# Surrogate-model predictions for real and hypothetical materials

KHf2N3 (Cmcm); ML-DD-r²SCANH; predicted bandgap energy 2.48 eV
CaSbAs (Cmcm, orthorhombic), neutral V(As), As-rich; ML-r²SCAN+rVV10; formation enthalpy 0.82 eV
a-Ge0.23Si0.22Se0.43S0.12; ML-HSE06 (remark: a learned potential made the glass); predicted band gap excluding tail states 2.30 eV
Rb2AuPO4 (Cc, monoclinic); ML-PBE0; predicted bandgap energy 4.69 eV